Estimated by a model fitted to DFT

With ML-predicted r2SCAN+rVV10, we obtain for Cu2SnTe3(010) [Imm2]/K2UO4(001) [I4/mmm] (remark: this method failed a lab check: work of separation) a separation work of 0.26 J m-2.
Calculations on Pnnm CrB4(101) on I4/mmm Ba2HfS4(001) with ML-predicted r2SCAN+rVV10 (remark: this method failed a lab check: work of separation) yield a separation work of 0.9 J m-2.
Calculations on Fm-3m BaTe(100) on P63/mmc MoSe2(0001) with ML-predicted r2SCAN+rVV10 yield a separation work of 0.32 J m-2.
With ML-predicted r2SCAN+rVV10, we obtain for HoHg(100) [Pm-3m]/W(111) [Pm-3n] a separation work of 3.97 J m-2.
With ML-predicted r2SCAN+rVV10, we obtain for BaZnOS(110) [Cmcm]/ErAuSn(110) [F-43m] a separation work of 1.91 J m-2.
With ML-predicted r2SCAN+rVV10, we obtain for Pt(111) [Fm-3m]/SrHg(100) [Pm-3m] a separation work of 3.17 J m-2.
With ML-predicted r2SCAN+rVV10, we obtain for Hf3Al3C5(0001) [P6_3/mmc]/SnS2(0001) [P-3m1] (remark: this method failed a lab check: work of separation) a separation work of 2.2 J m-2.
Calculations on CuAlO2(11-20) [R-3m]/BN(0001) [P6_3/mmc] with ML-predicted r2SCAN+rVV10 yield a separation work of 0.39 J m-2.
With ML-predicted r2SCAN+rVV10, we obtain for LaPd3(111) [Pm-3m]/Ag(111) [Fm-3m] a separation work of 2.37 J m-2.
With ML-predicted r2SCAN+rVV10, we obtain for Ba3P14(010) [P2_1/c]/SrZnO2(101) [Pnma] a separation work of 0.67 J m-2.
Calculations on Mo(110) [Im-3m]/Rb2O(110) [Fm-3m] with ML-predicted r2SCAN+rVV10 (remark: this method failed a lab check: work of separation) yield a separation work of 1.17 J m-2.
Calculations on InSb(110) [F-43m]/RbIO3(11-20) [R3m] with ML-predicted r2SCAN+rVV10 yield a separation work of 0.56 J m-2.
With ML-predicted r2SCAN+rVV10, we obtain for Co2MnSi(111) [Fm-3m]/Ta5Si3(110) [I4/mcm] a separation work of 4.76 J m-2.
Calculations on NiAl(110) on B-ended MoB2(0001) (rhombohedral MoB2 structure) with ML-predicted r2SCAN+rVV10 (remark: this method has passed no lab check, and failed one on pairs that react) yield an ideal work of separation (W_sep) of 3.29 J m-2.
With ML-predicted r2SCAN+rVV10, we obtain for V3B4(001) [Immm]/Ag2BaS2(10-11) [P-3m1] (remark: this method failed a lab check: work of separation) a separation work of 1.58 J m-2.
With ML-predicted r2SCAN+rVV10, we obtain for RbTbSe2(10-14) [R-3m]/LaLuO3(111) [Pnma] a separation work of 0.99 J m-2.